# ML estimates for known or invented materials (not calculations)

- BaTeF6 [R-3]: ML-r2SCAN+rVV10 energy separation to the next conduction band 0.3 eV
- F4H4N2NbOPdSi4 [Cmce]: ML-r2SCAN+rVV10 energy separation to the next conduction band 0.0 eV
- Sr9Cu2Zn4O14 [C2/m]: ML-r2SCAN energy separation to the next conduction band 0.8 eV
- I2SnY2 [R-3m]: ML-r2SCAN+rVV10 energy separation to the next conduction band 2.0 eV
- Cu2CoSnSe4 [I-42m]: ML-r2SCAN+rVV10 energy separation to the next conduction band 0.7 eV
- BCsSe2 [P4/mbm]: ML-r2SCAN+rVV10 energy separation to the next conduction band 0.0 eV
- FNa3Se [Pm-3m]: ML-r2SCAN energy separation to the next conduction band 2.2 eV
- ZrSn2Se6 [P3m1]: ML-r2SCAN energy separation to the next conduction band 1.1 eV
- BClH3Li [Cmc21]: ML-r2SCAN+rVV10 energy separation to the next conduction band 0.3 eV
- C24H18I4As2O8 [P-1]: ML-r2SCAN+rVV10 energy separation to the next conduction band 0.1 eV
- C18H15BrF3NO [P1]: ML-r2SCAN+rVV10 energy separation to the next conduction band 0.2 eV
- As2Mg2Sr [Pnma]: ML-r2SCAN+rVV10 energy separation to the next conduction band 0.1 eV
- Cl6Fr2LuNa [Fm-3m]: ML-r2SCAN+rVV10 energy separation to the next conduction band 0.0 eV
- ZnCaSe2 [Pmn21]: ML-r2SCAN+rVV10 energy separation to the next conduction band 0.6 eV
- ordered K0.25Rb0.75SiH3 [P-1]: ML-r2SCAN energy separation to the next conduction band 0.2 eV
- BaYAgTe3 [P21/m]: ML-r2SCAN+rVV10 energy separation to the next conduction band 0.4 eV
- Br6KScSr [P-31c]: ML-r2SCAN+rVV10 energy separation to the next conduction band 0.0 eV
- Se2SnSr [P4/mmm]: ML-r2SCAN+rVV10 energy separation to the next conduction band 0.2 eV
- K3O7Si2Y [P63/mmc]: ML-r2SCAN energy separation to the next conduction band 0.5 eV
- Ag6Ca2Fe2O19P4Zn [C2/m]: ML-r2SCAN energy separation to the next conduction band 0.1 eV
- C8H8ClN3O2S [P-1]: ML-r2SCAN+rVV10 energy separation to the next conduction band 0.0 eV
- AlLaO6ScY [P21]: ML-r2SCAN energy separation to the next conduction band 0.0 eV
- C15H18Cl2O3 [P-1]: ML-r2SCAN+rVV10 energy separation to the next conduction band 0.0 eV
- FeLu3O6 [Cmc21]: ML-r2SCAN energy separation to the next conduction band 0.0 eV